Machine-learning estimates, not calculations

formula & space group & system & theory & result \\
\hline
monoclinic HfO2 & P21/c & Lu on Hf's site next to P on Hf's site & ML-DFT-HSE06 & binding energy of the complex (Lu_{Hf}⁻ + P_{Hf}⁻ -> (Lu_{Hf}–P_{Hf})²⁻, positive = bound) 0.04 eV \\
4H-SiC & - & O substituting for C paired with the Cu interstitial & surrogate DFT-HSE06 & binding energy of the complex (O_{C}⁰ + Cuᵢ⁻ -> (O_{C}–Cuᵢ)⁻, positive = bound) 1.31 eV \\
GaN & - & Mn substituting for Ga paired with Te substituting for N & estimated DFT-HSE06 & binding energy of the complex (E_F at the CBM, positive = bound) 1.02 eV \\
Si & - & S substitutional paired with the Li interstitial & estimated DFT-HSE06 & binding energy of the complex (E_F at midgap, positive = bound) 0.35 eV \\
AlN & - & C substituting for Al paired with Ca substituting for Al & surrogate DFT-HSE06 & binding energy of the complex (C_{Al}⁰ + Ca_{Al}⁻ -> (C_{Al}–Ca_{Al})⁻, positive = bound) 0.86 eV \\
GaAs & - & Li substituting for Ga paired with the Co interstitial & estimated DFT-HSE06 & binding energy of the complex (Li_{Ga}²⁻ + Coᵢ⁺ -> (Li_{Ga}–Coᵢ)⁻, positive = bound) 1 eV \\
zinc-blende SiGe & F-43m & O on Ge's site next to Pt on Ge's site, an ordered alloy & surrogate DFT-HSE06 & binding energy of the complex (O_{Ge}⁺ + Pt_{Ge}⁰ -> (O_{Ge}–Pt_{Ge})⁺, positive = bound) 0.78 eV \\
Cu2O & Pn-3m & Al on Cu's site next to In on Cu's site & estimated DFT-HSE06 & binding energy of the complex (Al_{Cu}⁺ + In_{Cu}⁰ -> (Al_{Cu}–In_{Cu})⁺, positive = bound) 0.12 eV \\
alpha-quartz SiO₂ & - & C substituting for Si paired with Fe substituting for Si & estimated DFT-HSE06 & binding energy of the complex (C_{Si}⁰ + Fe_{Si}⁻ -> (C_{Si}–Fe_{Si})⁻, positive = bound) 0.51 eV \\
beta-Ga₂O₃ & C2/m, #12 & Mo substituting for Ga paired with the F interstitial & ML-estimated DFT-HSE06 & binding energy of the complex (Mo_{Ga}⁺ + Fᵢ⁻ -> (Mo_{Ga}–Fᵢ)⁰, positive = bound) 0.76 eV \\
Ge & - & Ca substitutional paired with an In substitutional & estimated DFT-HSE06 & binding energy of the complex (E_F at the VBM, positive = bound) 0.84 eV \\
h-BN & P63/mmc & La on B's site next to Mg on B's site & ML-DFT-HSE06 & binding energy of the complex (neutral defects, positive = bound) 1.58 eV \\
monoclinic ZrO₂ & - & Cu interstitial paired with the H interstitial & ML-predicted DFT-HSE06 & binding energy of the complex (Cuᵢ⁺ + Hᵢ⁻ -> (Cuᵢ–Hᵢ)⁰, positive = bound) 0.78 eV \\
alpha-quartz GeO₂ & - & Ga substituting for O paired with Mg substituting for Ge & ML-DFT-HSE06 & binding energy of the complex (E_F at midgap, positive = bound) 5.13 eV \\
bixbyite In₂O₃ & Ia-3, #206 & Na substituting for In paired with the Co interstitial & estimated DFT-HSE06 & binding energy of the complex (neutral defects, positive = bound) 5.09 eV \\
diamond (C) & - & Ge substitutional paired with the Fe interstitial & ML-DFT-HSE06 & binding energy of the complex (Ge_{C}⁰ + Feᵢ⁰ -> (Ge_{C}–Feᵢ)⁰, positive = bound) 0.32 eV \\